Surrogate-model predictions (not calculations):

When Sr5YS6 in C2/m is calculated with ML-r2SCAN+rVV10, the estimated band gap is 0.0 eV.